Machine-learning estimates, not calculations

| formula | functional | remark | work of separation [J/m²] |
|---|---|---|---|
| P4/mmm FePt(100) on Fm-3m Xe(100) | ML-r²SCAN+rVV10 | this method failed a lab check: work of separation | 0.21 |
| P63/mmc PtSn(10-11) on P42/mnm SnO2(110) | ML-r²SCAN+rVV10 | this method failed a lab check: work of separation | 1.56 |
| radium(110) deposited on Ni<sub>3</sub>Sn<sub>4</sub>(001) | ML-r²SCAN+rVV10 | - | 1.49 |
| hafnium diboride (10-11) deposited on cobalt disilicide (110) | ML-r²SCAN+rVV10 | - | 3.58 |
| Hf<sub>3</sub>Si<sub>2</sub>(100) deposited on potassium selenide (111) | ML-r²SCAN+rVV10 | this method failed a lab check: work of separation | 0.93 |
| Ti<sub>2</sub>InN(0001) deposited on cesium dichloroiodide (10-11) | ML-r²SCAN+rVV10 | this method failed a lab check: work of separation | 2.59 |
| rhodium(001) on top of yttrium tantalate (010) | ML-r²SCAN+rVV10 | this method failed a lab check: a work of adhesion's change between two substrates | 1.15 |
| Fm-3m Al(110) on P21/m HfTe3(001) | ML-r²SCAN+rVV10 | - | 0.96 |
| yttrium monosilicide (010) deposited on Y<sub>5</sub>Ge<sub>3</sub>(0001) | ML-r²SCAN+rVV10 | - | 1.88 |
| nickel antimonide (10-10) deposited on indium(101) | ML-r²SCAN+rVV10 | - | 1.3 |
| Immm Nb3B4(001) on Im-3m Mo(111) | ML-r²SCAN+rVV10 | - | 4.59 |
| LiTl(110) deposited on scandium(III) telluride (001) | ML-r²SCAN+rVV10 | this method failed a lab check: work of separation | 0.82 |
| CuPd(110) on top of yttrium orthovanadate (110) | ML-r²SCAN+rVV10 | this method failed a lab check: a work of adhesion's change between two substrates | 0.83 |
| trigonal lanthanum oxide (0001) deposited on Sr<sub>2</sub>PdO<sub>3</sub>(001) | ML-r²SCAN+rVV10 | - | 1.24 |
| tantalum diantimonide (20-1) deposited on molybdenum(110) | ML-r²SCAN+rVV10 | - | 2.93 |
| P-3m1 Sc2C(0001) on I4/mmm TiGa3(001) | ML-r²SCAN+rVV10 | - | 3.05 |